ML-r²SCAN gives a dilute Pt solute in Nb [Im-3m] an enthalpy of solution from the pure element of -1.9 eV.